Surrogate-model predictions

compound & space group & system & method & remark & result \\
\hline
diamond cubic Si & Fd-3m & Cl at a Si site next to a Sn atom occupying a Si site & ML-estimated HSE06 & - & binding energy (positive if they attract) (Cl_Si(0) + Sn_Si(0) → Cl_Si–Sn_Si(0)) 0.49 eV \\
α-Al2O3 & - & interstitial C immediately neighbouring a single Li interstitial & ML-predicted HSE06 & - & binding energy (positive if they attract) (C_i(-2) + Li_i(+1) → C_i–Li_i(-1)) 1.88 eV \\
HfZrO4 & Pc & Sc on the Zr site paired with a V_O vacancy, an ordered alloy & surrogate HSE06 & shallow levels aren't counted & energy of the -1/-3 transition below the conduction band bottom 0.24 eV \\
monoclinic HfO2 & P21/c & nearest-neighbor pair of the oxygen vacancy and beryllium substituting for hafnium & surrogate HSE06 & - & binding energy evaluated at mid-gap 2.28 eV \\
alpha-quartz SiO2 & P3221 & Ag occupying one Si site paired with Si at an interstitial site at nearest-neighbour distance & ML-predicted HSE06 & - & binding energy (positive if they attract) (Ag_Si(-2) + Si_i(+2) → Ag_Si–Si_i(0)) 5.48 eV \\
h-BN & - & B_N-La_B pair & ML-predicted HSE06 & - & binding energy with pair and constituents neutral 1.84 eV \\
wurtzite GaN & - & complex of O at an interstitial site and an interstitial Ga atom at nearest-neighbour separation & ML-estimated HSE06 & - & binding energy associated with Ga_i(+1) + O_i(-2) → Ga_i–O_i(-1) 1.94 eV \\
bixbyite In2O3 & - & Ca substituting for In with S at a site normally held by O as its nearest neighbour & surrogate HSE06 & - & fixed-charge binding energy for Ca_In(-1) + S_O(+2) → Ca_In–S_O(+1) 1.18 eV \\
C & Fd-3m & vacancy-mediated Te_C (V_C partner), q = +1, diamond-cubic & estimated r2SCAN & - & migration energy 10.76 eV \\
wurtzite AlN & - & Be on Al's site next to Fe on Al's site & surrogate HSE06 & shallow levels aren't counted & energy of the 0/-1 transition below the conduction band bottom 4.41 eV \\
monoclinic ZrO2 & - & first-neighbour pair formed by the O-on-Zr substitution and N substituting for O & ML-predicted HSE06 & shallow levels aren't counted & transition level above valence band (-3/-4) 4.61 eV \\
hexagonal La2O3 & - & Si replacing a La atom next to a Te atom occupying an O site & ML-HSE06 & - & association energy for Si_La(+1) + Te_O(+4) → Si_La–Te_O(+5) 1.44 eV \\
wurtzite BeO & - & Cl atom at an interstitial site beside Zr substituting for Be & ML-predicted HSE06 & - & binding energy of the complex formed via Zr_Be(+2) + Cl_i(+1) → Zr_Be–Cl_i(+3) -1.12 eV \\
zinc-blende ZnS & - & complex of an Ag_Zn substitution and Mg in place of one Zn atom & ML-estimated HSE06 & - & binding energy of the +1 complex 0.08 eV \\
zinc-blende Si$_{0.5}$Ge$_{0.5}$ & F-43m & Si-site Sb next to a vanadium interstitial, an ordered alloy & surrogate HSE06 & - & binding energy (positive if they attract) (Sb_Si(+1) + vanadium_i(0) + e⁻ → Sb_Si–vanadium_i(0)) 0.37 eV \\
InGaZnO4 & - & Ca in interstitial configuration in the +2 charge state, ordered crystalline & ML-estimated r2SCAN & - & migration barrier 1.1 eV \\
rutile SnO2 & - & La_Sn-K_i complex & ML-HSE06 & shallow levels aren't counted & +1/0 level relative to the VBM 0.47 eV \\
zinc-blende BAs & - & Y on B moving with a neighbouring V_B carrying total charge -1 & ML-estimated r2SCAN & - & energy barrier for diffusion (excluding formation) 3.81 eV \\
MoS2 & - & interstitial O in charge state 0, bulk 2H & surrogate HSE06 & - & energy barrier for diffusion (excluding formation) 1.5 eV \\
GaSb & F-43m & vacancy-mediated Nb diffusion, zinc-blende, on Ga's site, paired with a vacancy of Ga, charge -1 & ML-estimated r2SCAN & - & migration barrier 1.92 eV \\
rock-salt MgO & - & Cd atom occupying a Mg site next to Ga replacing a Mg atom & estimated HSE06 & - & defect-pair binding energy for Cd_Mg(0) + Ga_Mg(-1) → Cd_Mg–Ga_Mg(-1) 0.16 eV \\
Si2N2O & Cmc21 & complex of interstitial Cu and the O_N substitutional defect at nearest-neighbour separation & ML-predicted HSE06 & shallow levels aren't counted & transition level above valence band (0/-2) 5.3 eV \\
monoclinic Ga2O3 & - & F_O-Cl_i pair & surrogate HSE06 & - & neutral binding energy 1.82 eV \\
beta-Si3N4 & P63/m & Si_N substitution next to substitutional strontium on the silicon sublattice & ML-predicted HSE06 & - & binding energy with the Fermi level at the conduction band's bottom -0.63 eV \\
zinc-blende CdTe & - & Ga on Cd's site next to Ge on Cd's site & ML-predicted HSE06 & - & pair binding energy (Ga_Cd(+1) + Ge_Cd(0) → Ga_Cd–Ge_Cd(+1)) 0.17 eV \\
Au & Fm-3m & migration of interstitial He, fcc & surrogate r2SCAN & - & migration barrier 0.16 eV \\
ZB InP & - & Cd on In's site next to Li on In's site & estimated HSE06 & shallow levels aren't counted & ε(-1/-2) − E_V 0.52 eV \\
3C-SiC & - & B on Si's site next to Cl on C's site & estimated HSE06 & shallow levels aren't counted & +1/0 charge-state transition energy above the VBM 2.13 eV \\
cubic Y2O3 & Ia-3 & single P atom replacing Y and the O_i defect side by side & surrogate HSE06 & - & complex binding energy for total charge +3 -0.06 eV \\
rhombohedral perovskite LaAlO3 & - & B at an Al site paired with a Mn atom at an interstitial site & ML-HSE06 & - & energy lowering upon pairing, B_Al(0) + Mn_i(0) → B_Al–Mn_i(0) 0.85 eV \\
cuprite (Cu2O) & - & nearest-neighbor pair of interstitial manganese and substitutional fluorine on the oxygen sublattice & surrogate HSE06 & - & binding energy for F_O(-1) + Mn_i(+1) → F_O–Mn_i(0) 1.28 eV \\
cubic Sc2O3 & Ia-3 & interstitial Li next to interstitial O & estimated HSE06 & shallow levels aren't counted & ε(+2/+1) above the valence band maximum 0.56 eV \\